Estimated by a model fitted to DFT

| formula | method | remark | work of separation [J/m^2] |
|---|---|---|---|
| tetragonal FePd(101)/trirutile MgTa₂O₆(101) interface | ML-predicted r2SCAN+rVV10 | this method failed a lab check: work of separation | 1.1 |
| hexagonal MoN(101̄0)/monoclinic Pd₇Se₂(001) interface | ML-predicted r2SCAN+rVV10 | - | 2.8 |
| cubic LaNi₂(100)/tetragonal CaMoO₄(001) interface | ML-predicted r2SCAN+rVV10 | this method failed a lab check: work of separation | 1.6 |
| fcc Ag(110)/cubic TaC(100) interface | ML-predicted r2SCAN+rVV10 | - | 1.6 |
| film of Pt(001) on CaTiO₃(001) | ML-predicted r2SCAN+rVV10 | this method failed a lab check: a work of adhesion's change between two substrates | 1.3 |
| orthorhombic Ca₂Ge(001)/orthorhombic BaCl₂(001) interface | ML-predicted r2SCAN+rVV10 | - | 1 |
| InSe(0001) [P6₃/mmc]/tetragonal AgLaOS(001) interface | ML-predicted r2SCAN+rVV10 | - | 0.6 |
| Fm-3m Co2MnSi(110) on Pmmn Cu3Sn(100) | ML-predicted r2SCAN+rVV10 | - | 2.9 |
| orthorhombic Nb₃B₄(001)/orthorhombic BaPdS₂(010) interface | ML-predicted r2SCAN+rVV10 | this method failed a lab check: work of separation | 2.1 |
| hexagonal WN(0001)/η′-Cu₆Sn₅(001) interface | ML-predicted r2SCAN+rVV10 | - | 3.7 |
| monoclinic YTaO₄(001)/triclinic HfZrO₄(001) [baddeleyite (001)] interface | ML-predicted r2SCAN+rVV10 | - | 3 |
| cubic HfN(100)/cubic Fe(110) interface | ML-predicted r2SCAN+rVV10 | - | 2.9 |